Estimates for ideal, clean interfaces

P41212 SiO2(100) on Pm-3m KZnF3(110) was studied in surrogate r²SCAN+rVV10, where its work of separation W_sep equals 2.23 J/m^2.
a tetragonal NbAs (103)/tetragonal Ca₃BN₃ (110) junction was studied in surrogate r²SCAN+rVV10 (remark: this method failed a lab check: work of separation), where its work of separation W_sep equals 1.08 J/m^2.
Within surrogate r²SCAN+rVV10, a tetragonal VNi₃ (112)/monoclinic Cu₆Sn₅ (110) junction is found to have a work of separation W_sep of 3.08 J/m^2.
a cubic Fe (111)/rhombohedral MgPSe₃ (0001) junction was studied in surrogate r²SCAN+rVV10 (remark: this method failed a lab check: work of separation), where its work of separation W_sep equals 2.05 J/m^2.
Within surrogate r²SCAN+rVV10, Pb (111) deposited on MnP-structured IrSi (011) (remark: this method has passed no lab check, and failed one on pairs that react) is found to have a work of separation W_sep of 1.53 J/m^2.
Within surrogate r²SCAN+rVV10, an orthorhombic AgCuS (010)/cotunnite-type BaH₂ (100) junction is found to have a work of separation W_sep of 0.93 J/m^2.
Pm-3n Mo3Ga(100) on R-3m BaTiF6(01-12) was studied in surrogate r²SCAN+rVV10 (remark: this method failed a lab check: work of separation), where its work of separation W_sep equals 0.93 J/m^2.
Within surrogate r²SCAN+rVV10, Fm-3m La(100) on Pm-3m ZrIr3(100) is found to have a work of separation W_sep of 4.39 J/m^2.
Within surrogate r²SCAN+rVV10, a cubic CoSi₂ (111)/tetragonal InGaSb₂ (100) [zincblende (110)] junction (remark: this method failed a lab check: work of separation) is found to have a work of separation W_sep of 1.36 J/m^2.
Within surrogate r²SCAN+rVV10, a tetragonal BPO₄ (100)/cubic LiI (100) junction is found to have a work of separation W_sep of 0.28 J/m^2.
an orthorhombic PdGe (101)/orthorhombic MoGe₂ (100) junction was studied in surrogate r²SCAN+rVV10, where its work of separation W_sep equals 3.24 J/m^2.
Within surrogate r²SCAN+rVV10, Fm-3m Co2MnSi(110) on Pnma SrIn2O4(001) (remark: this method failed a lab check: work of separation) is found to have a work of separation W_sep of 1.53 J/m^2.
Within surrogate r²SCAN+rVV10, a body-centered cubic Mo (110)/orthorhombic FeAl₆ (100) junction is found to have a work of separation W_sep of 4.09 J/m^2.
a B2 TbZn (110)/tetragonal CuAl₂ (211) junction was studied in surrogate r²SCAN+rVV10, where its work of separation W_sep equals 2.35 J/m^2.
Within surrogate r²SCAN+rVV10, Be (0001) deposited on WC-terminated ζ-Fe2N-structured W₂C (110) (remark: this method has passed no lab check, and failed one on pairs that react) is found to have a work of separation W_sep of 3.75 J/m^2.
P21/m HfTe3(001) on P63mc MoN(10-11) was studied in surrogate r²SCAN+rVV10, where its work of separation W_sep equals 1.89 J/m^2.
Fm-3m NaBr(110) on R-3 BaSnF6(11-20) was studied in surrogate r²SCAN+rVV10, where its work of separation W_sep equals 0.31 J/m^2.
a cubic HfRu (110)/tetragonal AlGaAs₂ (001) [zincblende (100)] junction was studied in surrogate r²SCAN+rVV10 (remark: this method failed a lab check: work of separation), where its work of separation W_sep equals 2.22 J/m^2.
Within surrogate r²SCAN+rVV10, a hexagonal ScB₂ (10-11)/rhombohedral Bi₂Te₂Se (0001) junction (remark: this method failed a lab check: work of separation) is found to have a work of separation W_sep of 0.86 J/m^2.
Within surrogate r²SCAN+rVV10, an antifluorite K₂Te (110)/monoclinic HfS₃ (001) junction is found to have a work of separation W_sep of 0.25 J/m^2.
a hexagonal K₃As (10-10)/trigonal Ag₂BaS₂ (0001) junction was studied in surrogate r²SCAN+rVV10, where its work of separation W_sep equals 0.87 J/m^2.
Within surrogate r²SCAN+rVV10, Pm-3m NiAl(111) on P-3m1 SrMg2Sb2(0001) (remark: this method failed a lab check: work of separation) is found to have a work of separation W_sep of 2.04 J/m^2.
Within surrogate r²SCAN+rVV10, a face-centered cubic Ag (110)/orthorhombic Pt₃Ge₂ (100) junction is found to have a work of separation W_sep of 2.28 J/m^2.
Co (0001) deposited on berlinite-structured AlPO₄ (10−12) was studied in surrogate r²SCAN+rVV10 (remark: this method failed a lab check: a work of adhesion's change between two substrates), where its work of separation W_sep equals 1.14 J/m^2.
Within surrogate r²SCAN+rVV10, a hexagonal NbN (10-11)/tetragonal SnO₂ (100) junction (remark: this method failed a lab check: work of separation) is found to have a work of separation W_sep of 3.81 J/m^2.
Within surrogate r²SCAN+rVV10, a CaCu5-type YCo₅ (11-21)/Mn5Si3-type Y₅Si₃ (10-10) junction is found to have a work of separation W_sep of 3.35 J/m^2.
a hexagonal Ti (0001)/chalcopyrite CuBS₂ (101) junction was studied in surrogate r²SCAN+rVV10 (remark: this method failed a lab check: work of separation), where its work of separation W_sep equals 2.99 J/m^2.
a cubic BaNbO₃ (100)/matlockite-type BaHCl (001) junction was studied in surrogate r²SCAN+rVV10 (remark: this method failed a lab check: work of separation), where its work of separation W_sep equals 0.43 J/m^2.
Within surrogate r²SCAN+rVV10, Fm-3m LaH2(110) on Pm-3m ScAl3(111) is found to have a work of separation W_sep of 1.24 J/m^2.
an orthorhombic PtGe (101)/rhombohedral Ba₂PCl (0001) junction was studied in surrogate r²SCAN+rVV10 (remark: this method failed a lab check: work of separation), where its work of separation W_sep equals 0.59 J/m^2.
Al (111) deposited on rock salt-structured TaC (001) was studied in surrogate r²SCAN+rVV10 (remark: this method has passed no lab check, and failed one on pairs that react), where its work of separation W_sep equals 1.78 J/m^2.
Pb (001) deposited on orthorhombic perovskite-structured LaInO₃ (010) was studied in surrogate r²SCAN+rVV10 (remark: this method failed a lab check: a work of adhesion's change between two substrates), where its work of separation W_sep equals 1.76 J/m^2.